Task: estimate the ML-r²SCAN result for KPuMoO4(SeO4) in I-4.
Answer: hole mass 32 m_e